Estimates from a network trained on simulations.

CaPbAlTaO6 in R3 by ML-r²SCAN => static εr 48
TlGeCl3 in Pm-3m by ML-r2SCAN+rVV10 => hole effective mass mp* 0.15 m₀
a-GaSiAsS (atomic ratio Ga:Si:As:S = 14:16:29:41) by ML-r2SCAN+D3 (remark: a learned potential made the glass) => ΔEf -0.4 eV/atom
NaO(10-10)/Si(111), coincidence cell 4 by ML-r2SCAN+rVV10 with HSE06 band edges => ΔEv (NaO relative to Si) -2.1 eV